Surrogate-model predictions for known or invented materials:

| Compound | Method | Remark | Hole barrier from the first layer into the second [eV] |
|---|---|---|---|
| Ba0.5Pb0.5ZrO3/AgNbO3 on SrTiO3(001) | an ML model of a dielectric-dependent hybrid with spin–orbit coupling | this method failed a lab check | 0.0 |
| β-Al0.5In0.25Ga1.25O3/β-Al1.25In0.25Ga0.5O3 heterojunction, strained to β-In0.25Ga1.75O3 (−201) | an ML model of a dielectric-dependent hybrid with spin–orbit coupling | this method failed a lab check | 0.3 |
| PbSnO3/NaTaO3 heterojunction, strained to SrSn0.5Ti0.5O3 (001) | an ML model of a dielectric-dependent hybrid with spin–orbit coupling | this method failed a lab check | 0.7 |
| β-AlGaO3/β-(InxGa1−x)2O3 (x = 0.125) heterojunction, strained to β-Al0.25Ga1.75O3 (−201) | an ML model of a dielectric-dependent hybrid with spin–orbit coupling | this method failed a lab check | -0.3 |
| K0.5Ag0.5Ta0.75Nb0.25O3/BaSnxGe1−xO3 (x = 0.5) heterojunction, strained to PbHf0.25Sn0.75O3 (001) | an ML model of a dielectric-dependent hybrid with spin–orbit coupling | this method failed a lab check | 0.2 |
| LaScO3/KxNa1−xSbO3 (x = 0.5) heterojunction, strained to LSAT (001) | an ML model of a dielectric-dependent hybrid with spin–orbit coupling | this method failed a lab check | 0.8 |
| β-(AlxGa1−x)2O3 (x = 0.625)/β-(AlxGa1−x)2O3 (x = 0.25) heterojunction, strained to β-Al0.75In0.25GaO3 (010) | an ML model of a dielectric-dependent hybrid with spin–orbit coupling | this method failed a lab check | -0.1 |
| PbSnxTi1−xO3 (x = 0.5)/PbTiO3 heterojunction, strained to KTa0.75Nb0.25O3 (001) | an ML model of a dielectric-dependent hybrid with spin–orbit coupling | this method failed a lab check | -0.3 |
| La0.5Bi0.5ScO3/PbSn0.25Ti0.75O3 on PbSnO3(001) | an ML model of a dielectric-dependent hybrid with spin–orbit coupling | this method failed a lab check | -0.2 |
| PbSnO3/KNbO3 heterojunction, strained to Ba0.5Sr0.5HfO3 (001) | an ML model of a dielectric-dependent hybrid with spin–orbit coupling | this method failed a lab check | 0.1 |
| KNbO3/Ca0.5Pb0.5Hf0.75Ti0.25O3 heterojunction, strained to SrHfO3 (001) | an ML model of a dielectric-dependent hybrid with spin–orbit coupling | this method failed a lab check | -0.7 |
| β-(AlxIn1−x)2O3 (x = 0.75)/β-(AlxGa1−x)2O3 (x = 0.25) heterojunction, strained to β-AlIn0.5Ga0.5O3 (−201) | an ML model of a dielectric-dependent hybrid with spin–orbit coupling | this method failed a lab check | -0.1 |
| SrxPb1−xHfO3 (x = 0.5)/BaHfxTi1−xO3 (x = 0.25) heterojunction, strained to SrZr0.75Sn0.25O3 (001) | an ML model of a dielectric-dependent hybrid with spin–orbit coupling | this method failed a lab check | 0.6 |
| Sr0.5Pb0.5Sn0.75Ti0.25O3/BaTixGe1−xO3 (x = 0.25) heterojunction, strained to CaSnO3 (001) | an ML model of a dielectric-dependent hybrid with spin–orbit coupling | this method failed a lab check | 0.7 |
| β-Al1.25In0.25Ga0.5O3/β-Al0.75In0.25GaO3 on β-Ga2O3(001) | an ML model of a dielectric-dependent hybrid with spin–orbit coupling | this method failed a lab check | -0.2 |
| β-Al1.25In0.25Ga0.5O3/β-(InxGa1−x)2O3 (x = 0.125) heterojunction, strained to β-Al1.25Ga0.75O3 (−201) | an ML model of a dielectric-dependent hybrid with spin–orbit coupling | this method failed a lab check | -0.3 |
| β-Al0.25In0.25Ga1.5O3/β-Al1.25Ga0.75O3 on β-Al0.5Ga1.5O3(001) | an ML model of a dielectric-dependent hybrid with spin–orbit coupling | this method failed a lab check | 0.2 |
| β-AlxIn1−xGaO3 (x = 0.75)/β-(AlxGa1−x)2O3 (x = 0.625) heterojunction, strained to β-In0.25Ga1.75O3 (010) | an ML model of a dielectric-dependent hybrid with spin–orbit coupling | this method failed a lab check | 0.1 |
| SrSnO3/K0.5Ag0.5Nb0.25Sb0.75O3 on YInO3(001) | an ML model of a dielectric-dependent hybrid with spin–orbit coupling | this method failed a lab check | -0.8 |
| β-Al0.25Ga1.75O3/β-Ga2O3 on β-Al1.25Ga0.75O3(010) | an ML model of a dielectric-dependent hybrid with spin–orbit coupling | this method failed a lab check | 0.0 |
| β-Al0.25In0.5Ga1.25O3/β-Al0.75Ga1.25O3 on β-Ga2O3(010) | an ML model of a dielectric-dependent hybrid with spin–orbit coupling | this method failed a lab check | 0.1 |
| KNbO3/AgNbO3 on Ba0.5Pb0.5TiO3(001) | an ML model of a dielectric-dependent hybrid with spin–orbit coupling | this method failed a lab check | -0.7 |
| NaSbO3/BaxPb1−xTiO3 (x = 0.5) heterojunction, strained to KNbO3 (001) | an ML model of a dielectric-dependent hybrid with spin–orbit coupling | this method failed a lab check | -1.4 |
| β-Al0.5In0.25Ga1.25O3/β-(AlxGa1−x)2O3 (x = 0.375) heterojunction, strained to β-Al0.25In0.25Ga1.5O3 (010) | an ML model of a dielectric-dependent hybrid with spin–orbit coupling | this method failed a lab check | 0.1 |